- Ba2Ca2Zn3 intermetallic in C2/m: ML-DFT-r2SCAN G-modulus 10.0 GPa
- potassium sodium thallium oxide (KNaTl2O4) in P4/mcc: ML-r2SCAN+rVV10 G-modulus 35.1 GPa
- Zr2BiH2 in P-3m1: ML-DFT-r2SCAN G-modulus 41.5 GPa
- Ti13Ga3Zr20 in P-6m2: ML-DFT-r2SCAN G-modulus 47.4 GPa
- Pm35Y5Ag24 intermetallic in I4/mcm: ML-DFT-r2SCAN G-modulus 20.0 GPa
- hafnium phosphide (Hf3P) in P-6m2: ML-DFT-r2SCAN G-modulus 74 GPa
- Hf3InSnH4 in P3m1: ML-DFT-r2SCAN G-modulus 46.0 GPa
- NiAg2Zn3 intermetallic in Cmmm: ML-DFT-r2SCAN G-modulus 34.2 GPa
- YZrGa2Bi2Au2 in R3m: ML-DFT-r2SCAN G-modulus 27.5 GPa
- gadolinium scandium selenide (GdSc3Se6) in P2_1/m: ML-DFT-r2SCAN G-modulus 32.7 GPa
- thallium zirconium vanadium chloride (TlZrV2Cl15) in P2_1: ML-r2SCAN+U+rVV10 G-modulus 6.5 GPa
- vanadium sulfide (V2S3) in P6_322: ML-r2SCAN+rVV10 G-modulus 66 GPa